Estimated by a model fitted to DFT

Calculations on the Mn<sub>Sc</sub>-Ni<sub>i</sub> complex in cubic Sc<sub>2</sub>O<sub>3</sub> with surrogate HSE06 hybrid DFT (remark: shallow levels aren't counted) yield a transition level below conduction band (0/-1) of 1.83 eV.

With ML-HSE06 hybrid DFT, we obtain for the Se<sub>O</sub>-Ni<sub>i</sub> complex in alpha-Al<sub>2</sub>O<sub>3</sub> (remark: shallow levels aren't counted) a transition level below conduction band (+3/+2) of 6.97 eV.

With ML-estimated HSE06 hybrid DFT, we obtain for the C<sub>La</sub>-N<sub>O</sub> complex in hexagonal La<sub>2</sub>O<sub>3</sub> (remark: shallow levels aren't counted) a transition level below conduction band (-4/-6) of 0.61 eV.

With ML-HSE06 hybrid DFT, we obtain for the Sb<sub>Zr</sub>-Ta<sub>Zr</sub> complex in monoclinic ordered Hf<sub>0.5</sub>Zr<sub>0.5</sub>O<sub>2</sub> in Pc, no. 7 (an ordered alloy) (remark: shallow levels aren't counted) a transition level below conduction band (+2/0) of 1.78 eV.

Calculations on the Ga<sub>In</sub>-Cr<sub>i</sub> complex in bixbyite In<sub>2</sub>O<sub>3</sub> in Ia-3, no. 206 with ML-estimated HSE06 hybrid DFT (remark: shallow levels aren't counted) yield a transition level below conduction band (+2/+1) of 0.4 eV.

Calculations on the Cl<sub>N</sub>-V<sub>N</sub> complex in c-BN with ML-estimated HSE06 hybrid DFT (remark: shallow levels aren't counted) yield a transition level below conduction band (+3/+2) of 3.34 eV.

Calculations on the As<sub>O</sub>-Sb<sub>Sn</sub> complex in rutile SnO<sub>2</sub> in P4<sub>2</sub>/mnm, no. 136 with surrogate HSE06 hybrid DFT (remark: shallow levels aren't counted) yield a transition level below conduction band (+6/+4) of 2.04 eV.

Calculations on the Si<sub>Hf</sub>-W<sub>Hf</sub> complex in orthorhombic HfO<sub>2</sub> in Pca2<sub>1</sub>, no. 29 with surrogate HSE06 hybrid DFT (remark: shallow levels aren't counted) yield a transition level below conduction band (-6/-8) of 0.14 eV.

With estimated HSE06 hybrid DFT, we obtain for the Sn<sub>Ge</sub>-H<sub>i</sub> complex in alpha-quartz GeO<sub>2</sub> (remark: shallow levels aren't counted) a transition level below conduction band (+1/-1) of 1.09 eV.

With ML-HSE06 hybrid DFT, we obtain for the B<sub>Si</sub>-Pd<sub>Si</sub> complex in diamond cubic Si (remark: shallow levels aren't counted) a transition level below conduction band (+1/0) of 0.83 eV.

With ML-estimated HSE06 hybrid DFT, we obtain for the Ag<sub>La</sub>-W<sub>La</sub> complex in rhombohedral AlLaO<sub>3</sub> in R-3c, no. 167 (remark: shallow levels aren't counted) a transition level below conduction band (-3/-4) of 0.12 eV.

With ML-HSE06 hybrid DFT, we obtain for Se on C's site next to Te on Si's site in 4H-SiC in P63mc (remark: shallow levels aren't counted) a transition level below conduction band (+2/+1) of 0.97 eV.

With estimated HSE06 hybrid DFT, we obtain for the Sn<sub>Si</sub>-K<sub>i</sub> complex in α-quartz SiO<sub>2</sub> (remark: shallow levels aren't counted) a transition level below conduction band (+1/-1) of 2.8 eV.

Calculations on the Mg<sub>Si</sub>-Be<sub>i</sub> complex in β-Si<sub>3</sub>N<sub>4</sub> with ML-HSE06 hybrid DFT (remark: shallow levels aren't counted) yield a transition level below conduction band (+1/0) of 5.54 eV.

With surrogate HSE06 hybrid DFT, we obtain for the C<sub>Se</sub>-Se<sub>i</sub> complex in zinc-blende ZnSe in F-43m, no. 216 (remark: shallow levels aren't counted) a transition level below conduction band (+2/+1) of 2.22 eV.

Calculations on carbon on the beryllium site adjacent to a vanadium interstitial defect in wurtzite BeO with surrogate HSE06 hybrid DFT (remark: shallow levels aren't counted) yield a transition level below conduction band (+5/+4) of 8.13 eV.